These calculated values have been blurred a little, so none is exact

C (space group Fd-3m), substitutional Sn on the C site in the first coordination shell of the Sn-on-C substitution by approximate HSE06 (remark: Sn_C–Sn_C(0) may not be converged; Sn_C–Sn_C(-2) may not be converged) -> transition level above valence band (0/-2) 4.84 eV
monoclinic HfO2, substitutional S on the O sublattice by approximate HSE06 -> transition level above valence band (+2/0) 1.52 eV
β-Ga2O3, Fe_Ga substitutional defect and N on the O sublattice on neighbouring sites by approximate HSE06 (remark: the host may rearrange around Fe_Ga–N_O(+4); Fe_Ga–N_O(+4) may not be converged; Fe_Ga–N_O(+2) has rearranged away from the named sites; the host may rearrange around Fe_Ga–N_O(+2)) -> energy of the +4/+2 transition above the valence band top 0.8 eV
quartz-type GeO2, nitrogen at an oxygen site beside aluminum at a germanium site by approximate HSE06 (remark: Al_Ge–N_O(+2) has rearranged away from the named sites; the host may rearrange around Al_Ge–N_O(+2)) -> +2/+1 level relative to the VBM 1.65 eV
wurtzite ZnO, N_O-Na_Zn pair by approximate HSE06 -> location of ε(+2/-1) above the valence band edge 0.91 eV
α-quartz SiO2, S on O's site next to Sn on Si's site by approximate HSE06 (remark: S_O–Sn_Si(+3) may not be converged) -> +3/+1 thermodynamic level (from VBM) 1.1 eV
wurtzite AlN, beryllium at an aluminum site paired with an Y_Al substitution by approximate HSE06 (remark: the host may rearrange around Be_Al–Y_Al(+1)) -> thermodynamic charge transition level (+1/0) from the valence band 0.83 eV
monoclinic ZrO2 (space group P21/c), F_O-Y_Zr pair by approximate HSE06 -> transition level above valence band (0/-1) 5.02 eV
2H-WSe2 (space group P63/mmc), N_Se substitutional defect directly beside substitutional Nb on the W site by approximate HSE06 -> ε(-1/-2) − E_V 0.81 eV
α-Al2O3, substitutional Hf on the Al site directly beside the Cl-on-O substitution by approximate HSE06 -> transition level above valence band (+2/+1) 6.24 eV
wurtzite GaN (space group P63mc), Ca replacing a Ga atom by approximate HSE06 -> +1/0 level relative to the VBM -0.12 eV
diamond cubic Si (space group Fd-3m), interstitial Mn atom and Ga occupying one Si site side by side by approximate HSE06 -> (+1/0) level measured from the valence band maximum 0.97 eV
A-type La2O3, N on O's site by approximate HSE06 (remark: N_O(+4) may not be converged; the host may rearrange around N_O(+2)) -> transition level above valence band (+4/+2) 2.25 eV
rhombohedral LaAlO3, Mg_Al-Sr_La complex by approximate HSE06 (remark: the host may rearrange around Mg_Al–Sr_La(+2); the host may rearrange around Mg_Al–Sr_La(+1)) -> ε(+2/+1) − E_V 0.15 eV
rutile (TiO2), O vacancy by approximate HSE06 (remark: sensitive to the host's soft mode) -> transition level for +1/0 relative to the VBM 2.91 eV
zinc-blende InP (space group F-43m), complex of Cd replacing an In atom and substitutional Cd on the In sublattice by approximate HSE06 (remark: the host may rearrange around Cd_In–Cd_In(+1)) -> ε(+1/-1) referenced to the valence band edge 0.22 eV
zinc-blende GaAs (space group F-43m), Cu_Ga-Ga_As complex by approximate HSE06 (remark: Cu_Ga–Ga_As(+2) can rearrange into a lower defect; Cu_Ga–Ga_As can rearrange into a lower defect) -> transition level above valence band (+2/0) 0.11 eV
α-Ge, S_Ge substitution next to substitutional Si on the Ge sublattice by approximate HSE06 -> +1/0 thermodynamic level (from VBM) 0.73 eV
bixbyite Y2O3, Ge at an Y site next to an Y vacancy by approximate HSE06 (remark: Ge_Y–v_Y(-4) may not be converged) -> transition level above valence band (-2/-4) 4.52 eV